Rough figures, taken from calculations and perturbed at random.

Entry for a film of P6₃mc Ru₇B₃(0001) on R3̄m Bi₂Se₃(0001) (remark: this method failed a lab check: a barrier's change between two metals on one substrate): approximate r2SCAN+rVV10 with HSE06 band edges φ_Bn = -1.0 eV.
The φ_Bn obtained with approximate r2SCAN+rVV10 with HSE06 band edges for single-layer GeSe/Al(110) (remark: the sheet didn't stay whole; this method failed a lab check: a barrier's change between two contacts, against spectra) is 0.70 eV.
Note that the approximate r2SCAN with HSE06 band edges φ_Bn for Er₃Si₅ on 3C-SiC(001) (remark: this method failed its lab check; 4f levels left out) is about 0.17 eV.
The approximate r2SCAN+rVV10 with HSE06 band edges value of the φ_Bn for a film of P6₃/mmc NiAs(101̄0) on C2/c Ta₂O₅(100) (remark: this method failed a lab check: a barrier's change between two metals on one substrate) is about 1.37 eV.
Approximate r2SCAN+rVV10 with HSE06 band edges φ_Bn for P41212 Ti5Si4(001) on Fm-3m SrPo(100) (remark: this method failed a lab check: a barrier's change between two metals on one substrate): about 1.0 eV.
The approximate r2SCAN with HSE06 band edges prediction for the φ_Bn of YSi on Si(001), with Sb segregation (remark: this method failed its lab check) is about 0.3 eV.
For the φ_Bn of RhGa on F-terminated diamond(111) (remark: this method failed its lab check), approximate r2SCAN with HSE06 band edges yields 0.80 eV.
For a system consisting of a film of Pnma TiSi(210) on I4₁/a ZrGeO₄(001) (remark: this method failed a lab check: a barrier's change between two metals on one substrate), the approximate r2SCAN+rVV10 with HSE06 band edges φ_Bn is about 1.16 eV.
The approximate r2SCAN with HSE06 band edges value of the φ_Bn for ZrN on CdTe(001) (remark: this method failed a lab check: a barrier's change between two contacts on one III–V crystal; this method failed a lab check: a barrier's change between two nitrides or other such compounds on Si or Ge) is 0.7 eV.
According to approximate r2SCAN+rVV10 with HSE06 band edges, the φ_Bn for single-layer SnO/Pt(111) (remark: this method failed a lab check: a barrier's change between two contacts, against spectra) equals 1.5 eV.
For a system consisting of YPt₃ on 3C-SiC(110) (remark: this method failed its lab check), the approximate r2SCAN with HSE06 band edges φ_Bn is about 0.4 eV.
Using approximate r2SCAN with HSE06 band edges, we find that the φ_Bn for NbTe₂ on O-terminated diamond(001) (remark: this method failed its lab check) is about 1.75 eV.
The entry for Pd₃Sn on ZnO(101̄0) (remark: this method failed its lab check) records the approximate r2SCAN with HSE06 band edges φ_Bn as about -0.54 eV.
Our approximate r2SCAN with HSE06 band edges estimate of the φ_Bn for LaRh3 on SiGe(001) (remark: this method failed its lab check) is 0.21 eV.
Applied to amorphous Tm2O3 on GaN (remark: a learned potential made the glass; this method failed a lab check: barrier for electrons; 4f levels left out), approximate r2SCAN with hybrid band edges gives the conduction band offset ΔE_c (positive if lower in the semiconductor) as about 1.02 eV.
